The following values are all machine-learning estimates of the named functional's results, rather than calculations or measurements. Some random noise has been added.

ML-HSE capture energy (drop in energy on adding one neutral interstitial to the neutral cluster) for a vacancy whose nearest neighbours include one Sb in diamond-cubic germanium after capturing an interstitial O atom: about 1.9 eV.
For the segregation energy (negative when the best interface site is more stable than a site inside the semiconductor) of Cl at an interstitial site in the interfacial region of RhSi/SiGe(001) (remark: an idealized interface), ML-r²SCAN yields -2.3 eV.
[ML-HSE] The binding energy (positive if they attract) (between neutral defects) for the complex formed by a Ni substitutional and a S substitutional (NiGe–SGe) in diamond-cubic Ge (Fd-3m, no. 227) is about 2.2 eV.
For the defect in diamond-cubic Ge (Fd-3m) made by adding the C_i defect to the dopant-decorated vacancy C2V, we find the ML-HSE interstitial binding energy (relative to the existing neutral cluster and a distant neutral interstitial, positive if bound) to be 4.92 eV.
Next is an interstitial Pd atom adjacent to a substitutional Be dopant in α-Ge, where ML-HSE puts the binding energy (positive if they attract) (between neutral defects) at 1.4 eV.
